formula, symmetry, method, conduction-band spin-splitting coefficient α [eV Å]
ordered Ba₀.₆Sr₀.₄Cl₂, R3̄m, ML-r²SCAN+SOC, 0.000
NaGaH₄ (sodium gallium hydride), I4₁/amd, ML-r²SCAN+SOC, 0.000
Ag₃Ga₂BSe₆, I4̄, ML-r²SCAN+SOC, 0.128
Ca₃OTe₂, C2/c, ML-r²SCAN+SOC, 0.000
K2RbPa2SbAs4, R-3m, ML-r²SCAN+SOC, 0.000
C₁₀H₁₂IN₃O₆Mo, P2₁/m, ML-r²SCAN+SOC, 0.000
CsRbTe₅ (cesium rubidium telluride), Cm, ML-r²SCAN+SOC, 0.224
Sr(CsSO₄)₂, P2₁/c, ML-r²SCAN+SOC, 0.000
SrAu(HF₂)F₄, P1̄, ML-r²SCAN+SOC, 0.000
Ba₁₀U₃Te₂Pb₅O₃₀, Fm3̄m, ML-r²SCAN+SOC, 0.000
Al₁₂H₈F₃As₃O, P1̄, ML-r²SCAN+SOC, 0.000
PaSnCl₆ (protactinium tin chloride), R3̄, ML-r²SCAN+SOC, 0.000